Estimated by a model fitted to DFT

formula  space group  system  functional  result
β-Ga2O3  C2/m  Se in place of one O atom next to W at a Ga site  ML-HSE06  complex binding energy for total charge +7 -2.9 eV
polar orthorhombic HfO2  -  Se_O-Ta_Hf pair  surrogate HSE06  binding energy (positive if they attract) (Fermi level at the host's own trapped hole's level) -0.98 eV
monoclinic ZrO2  P21/c  B_Zr-Sc_Zr pair  ML-predicted HSE06  fixed-charge binding energy for B_Zr(+1) + Sc_Zr(0) → B_Zr–Sc_Zr(+1) 1.13 eV
wurtzite GaN  -  O atom occupying a N site paired with a Te atom occupying a N site  ML-HSE06  binding energy for all-neutral constituents -0.11 eV
α-Al2O3  -  C_Al substitutional defect adjacent to substitutional W on the Al site  ML-estimated HSE06  charge-conserving binding energy for C_Al(-3) + W_Al(0) → C_Al–W_Al(-3) 2.54 eV
wurtzite AlN  -  nearest-neighbour configuration of an interstitial Co atom and Fe at a site normally held by Al  surrogate HSE06  binding energy (positive if they attract) (Fe_Al(0) + Co_i(+1) → Fe_Al–Co_i(+1)) 0.47 eV
beta-Si3N4  P63/m  nearest-neighbour configuration of H at an interstitial site and interstitial C  surrogate HSE06  complex binding energy for total charge +2 -0.41 eV
rutile TiO2  -  Ca_Ti substitutional defect immediately neighbouring Sn substituting for Ti  ML-predicted HSE06  neutral complex dissociation energy 0.04 eV
α-quartz SiO2  -  nearest-neighbour pair of N on the O sublattice and Cd on the Si sublattice  ML-HSE06  binding energy with the Fermi level at the valence band's top 3.82 eV
2H-WS2  P63/mmc  Cu_W-Re_W complex  estimated HSE06  binding energy with pair and constituents neutral 1.46 eV
BN  F-43m  first-neighbour pair formed by the In_B substitutional defect and the C_B substitutional defect  ML-predicted HSE06  binding energy in the neutral charge state 0.48 eV
wurtzite BeO  P63mc  S_O-Sb_Be complex  estimated HSE06  defect-pair binding energy for S_O(0) + Sb_Be(+3) → S_O–Sb_Be(+3) 0.85 eV
sinoite (Si2N2O)  -  one F atom in place of a host O atom paired with O on the N sublattice at nearest-neighbour distance  ML-estimated HSE06  binding energy (positive if they attract) (F_O(+1) + O_N(+1) → F_O–O_N(+2)) -0.67 eV
4H-SiC  P63mc  Bi_Si substitution next to a Si atom occupying a C site  estimated HSE06  association energy for Bi_Si(-1) + Si_C(0) → Bi_Si–Si_C(-1) 0.28 eV
hexagonal La2O3  -  La vacancy in the first coordination shell of an interstitial Ni atom  ML-estimated HSE06  reaction energy gain for v_La(-3) + Ni_i(0) → v_La–Ni_i(-3) 1.2 eV
zinc-blende GaP  -  first-neighbour pair formed by the Be-on-Ga substitution and Mg substituting for Ga  ML-predicted HSE06  binding energy (positive if they attract) (between neutral defects) -0.32 eV
Hf0.5Zr0.5O2 in hafnia's polar orthorhombic form, with Hf and Zr in alternate (001) planes  -  In_Zr-K_i pair  ML-HSE06  binding energy with the Fermi level at mid-gap 0.4 eV
crystalline InGaZnO4, with Ga and Zn ordered in rows  -  P at a site normally held by In and a single Al atom replacing Zn on neighbouring sites  estimated HSE06  binding energy (positive if they attract) (between neutral defects) 0.16 eV
bulk 2H-MoS2  -  extra, interstitial Fe atom paired with interstitial O  surrogate HSE06  E_B (neutral) 0.22 eV
fluorite CaF2  -  nearest-neighbor pair of a Ca vacancy and a Ti atom occupying a Ca site  ML-HSE06  binding energy of the neutral pair 9.01 eV
ZB InP  -  nearest-neighbor pair of a Co_i interstitial and substitutional Si on the In sublattice  estimated HSE06  charge-neutral pair binding energy -0.29 eV
rock-salt MgO  -  complex of gallium substituting for magnesium and substitutional tin on the magnesium sublattice  ML-predicted HSE06  energy lowering upon pairing, Ga_Mg(+1) + Sn_Mg(+2) → Ga_Mg–Sn_Mg(+3) -0.73 eV
antiferrodistortive SrTiO3  -  single Sn atom replacing Ti as a nearest neighbour of Cu on the Ti sublattice  ML-estimated HSE06  energy gain upon Cu_Ti(-3) + Sn_Ti(0) → Cu_Ti–Sn_Ti(-3) -0.08 eV
α-Ge  -  Lu-on-Ge substitution directly beside the N-on-Ge substitution  surrogate HSE06  binding energy (positive if they attract) (Lu_Ge(-1) + N_Ge(+1) → Lu_Ge–N_Ge(0)) 1.76 eV
In0.5Ga0.5As, with In and Ga in alternate (001) planes (the real alloy is mostly random)  -  Ag at a site normally held by In in the first coordination shell of B on the Ga sublattice  estimated HSE06  neutral complex dissociation energy 0.04 eV
bixbyite Sc2O3  -  nearest-neighbour pair of Lu occupying one Sc site and Mg occupying one Sc site  ML-estimated HSE06  charge-neutral pair binding energy 0.08 eV
fluorite CeO2  -  Ca substituting for Ce paired with Li at a site normally held by Ce at nearest-neighbour distance  ML-predicted HSE06  energy released by the reaction Ca_Ce(-2) + Li_Ce(-1) → Ca_Ce–Li_Ce(-3) 0.48 eV
quartz-type GeO2  -  complex of Nb substituting for Ge and a Be atom at an interstitial site  estimated HSE06  fixed-charge binding energy for Nb_Ge(+1) + Be_i(+2) → Nb_Ge–Be_i(+3) -1.05 eV
diamond cubic Si  Fd-3m  nearest-neighbor pair of a chromium interstitial and selenium replacing a silicon atom  estimated HSE06  charge-neutral pair binding energy 0.98 eV
cassiterite (SnO2)  -  Ag on Sn's site next to interstitial F  surrogate HSE06  complex binding energy, Ag_Sn(-3) + F_i(-1) → Ag_Sn–F_i(-4) -0.82 eV
zincite (ZnO)  -  tantalum in place of one zinc atom next to a hydrogen interstitial  ML-predicted HSE06  complex binding energy for total charge +4 -1.25 eV
bixbyite Y2O3  -  Zn_Y substitutional defect immediately neighbouring the Ge_Y substitutional defect  ML-predicted HSE06  complex binding energy, Ge_Y(+1) + Zn_Y(+1) → Ge_Y–Zn_Y(+2) 0.65 eV